Crystal & Symmetry & Functional & Predicted energy band gap [eV] \\
\hline
ordered Cd$_{0.625}$Zn$_{0.375}$S & I$\bar{4}$m2 & ML-HSE06 hybrid DFT & 2.43 \\